At the ML-DFT-r2SCAN level, the (10-17) face of rhombohedral Sr2HgO3 in R-3m shows an ionisation energy of 4.26 eV.
According to ML-DFT-r2SCAN, monoclinic Ba8Mg17Al17Ga5 in Cm has an estimated E_gap of 0.00 eV.
According to ML-r2SCAN with HSE06 band edges, β-Ga2O3 (001) with a Ti2Pd3 overlayer (remark: this method failed a lab check) has an n-type Schottky barrier height of 0.06 eV.
According to ML-DFT-r2SCAN, HfTa6P4C4 in P-6 (remark: without LO-TO splitting) has a highest Γ-point phonon frequency of 651 cm^-1.
According to ML-r2SCAN+rVV10, triclinic Ca5GeBi2Se10 in P-1 (at 300 K) has a κ_lat without phonon-isotope scattering of 0.89 W/m-K.
According to ML-r2SCAN+rVV10, Ti3Ba2B4 in P-3m1 has an estimated E_gap of 0.00 eV.
According to ML-DFT-r2SCAN, zinc selenide (001) with a calcium monosilicide overlayer has an interfacial energy σ of -1.48 J/m2.
At the ML-DFT-r2SCAN level, rhombohedral K2SrCr2O8 in R-3m shows an ε_inf of 3.13.
According to ML-DFT-HSE06, monoclinic BaLaZrTaO4N2 in P21 (remark: without LO-TO splitting) has a highest Γ-point phonon frequency of 912 cm^-1.
According to ML-DFT-r2SCAN, zinc oxide (000-1) with a ScIn3 overlayer has an interfacial energy σ of -3.00 J/m2.
At the ML-r2SCAN with HSE06 band edges level, Cr on Si's site in Sr2SiO4 in P21/c (in the growth that favours it most) (remark: further charges may be stable) shows a formation energy ΔE_f with the Fermi level at the center of the bandgap of 0.15 eV.
At the ML-r2SCAN+rVV10 level, triclinic C12Cs14N2O3S3 in P-1 shows a hole effective mass of 9.8 m_e.
According to ML-r2SCAN+U, monoclinic RaFe(AsO4)2 in C2/m has an electron band mass of 3.9 m_e.
At the ML-r2SCAN with hybrid band edges level, amorphous Dy0.8Hf0.2O1.6 on GaN (remark: a learned potential made the glass; this method failed a lab check; 4f levels left out) shows a conduction band discontinuity (barrier for electrons) of 1.44 eV.
According to ML-r2SCAN+rVV10, Ba2Nd2Ho2MgZnO10 in I-4 has a hole effective mass of 1.74 m_e.
At the ML-DFT-r2SCAN level, the (26-1) face of monoclinic Cs8Th3ZrTe12 in C2 shows a surface energy σ of 0.22 J/m2.
At the ML-DFT-HSE06 level, neutral V_O in hexagonal FeAlO3 in P63/mmc (O-rich) shows an E_f of 4.52 eV.
At the ML-DFT-r2SCAN level, SrCu2Al9 in I41/amd shows a ħω_p of 4.56 eV.
At the ML-DFT-r2SCAN level, the amorphous silica–crystalline MoSc interface (remark: a learned potential made the glass) shows a rigid work of separation of 3.53 J/m2.
According to ML-DFT-r2SCAN, the (132) surface of FeCo2P3 in P-1 has a work function of 5.13 eV.
At the ML-r2SCAN+rVV10 level, amorphous Ge20Sb30Si50 (remark: a learned potential made the glass) shows a ΔE_f of 0.21 eV/atom.
According to ML-DFT-r2SCAN, the (101) face of orthorhombic BaRhZn2 in Pnma has a surface energy σ of 0.67 J/m2.
At the ML-DFT-r2SCAN level, triclinic Na2AgSbS4 in P-1 shows an estimated E_gap of 1.46 eV.
At the ML-r2SCAN+rVV10 level, amorphous Ni64La36 oxide (remark: a learned potential made the glass) shows a dens. of 6.14 g cm⁻³.